Task: estimate the ML-r2SCAN result for a-Al2O3 with a crystalline Nb3YN4 metal gate (remark: a learned potential made the glass).
Answer: unrelaxed work of separation 1.6 J/m²

Task: estimate the ML-r²SCAN+U result for Co1 O12 S3 Ti1 (space group #9) (evaluated at temperature T = 300 K).
Answer: isotopically pure lattice thermal conductivity 1.1 W/(m K)